Bi2SrO4 (I41/amd); ML-HSE; electronic permittivity 4.03
Mn3Al8GaCu3Ni (P-3); ML-r²SCAN; plasma frequency 3.50 eV
amorphous gallium titanium yttrium oxide (Ga0.49Ti0.32Y0.19O1.66); ML-r²SCAN (remark: a learned potential made the glass); static dielectric constant 17.1
Ga0.375In0.625As/Ga0.25In0.75P heterojunction, strained to InAs0.5625P0.4375 (001); ML-HSE06+SOC (remark: this method failed a lab check); electron barrier from the first layer into the second 0.45 eV
Ga2WN4 (I-42d, no. 122), W vacancy diffusion, ion charge: 2, path: the easiest; ML-HSE06 on a learned potential's paths; migration barrier 2.82 eV
Sr(001) on HfC(110) (rock salt structure); ML-r2SCAN+rVV10 (remark: this method failed a lab check); work of separation 2.45 J/m²
GaUBr6 (C2/m, no. 12); ML-HSE; estimated band gap 1.76 eV
Ti(11-20)/arsenene monolayer; ML-r2SCAN+rVV10 with HSE06 band edges (remark: this method failed a lab check); electron barrier 1.40 eV